{"formula": "tetragonal Zr2Co2In intermetallic", "sg": "P4/mbm", "xc": "ML-r2SCAN+rVV10", "bulk modulus [GPa]": 128}
{"formula": "RuAl (110)/ZnCO3 (10-14) interface", "xc": "ML-r2SCAN+rVV10 with HSE06 band edges", "remark": "this method failed a lab check", "electron barrier [eV]": 2.47}
{"formula": "film of MgF2 (100) on SrCl2 (111)", "xc": "ML-r2SCAN+rVV10 with HSE06 band edges", "valence offset (film less substrate) [eV]": -3.20}
{"formula": "melt-quenched amorphous B49Co15Fe23Y13", "xc": "ML-DFT (r2SCAN)", "remark": "a learned potential made the glass", "density [g/cm³]": 6.03}
{"formula": "rhombohedral lanthanum nitride (La4N3)", "sg": "R-3m", "case": "(0001) surface plane", "xc": "ML-r2SCAN+rVV10", "work function [eV]": 3.76}
{"formula": "triclinic Sb2S6O21", "sg": "P-1", "case": "substitutional nitrogen on the oxygen site", "xc": "ML-r2SCAN+rVV10 with HSE06 band edges", "remark": "further charges may be stable", "transition level above valence band (+1/0) [eV]": 0.65}
{"formula": "orthorhombic NaB2C5N", "sg": "Amm2", "xc": "ML-DFT (r2SCAN)", "formation energy [eV per atom]": -0.35}
{"formula": "melt-quenched amorphous Ba0.44In0.35Sn0.21O1.385", "xc": "ML-r2SCAN+rVV10", "remark": "a learned potential made the glass", "Young's modulus [GPa]": 63}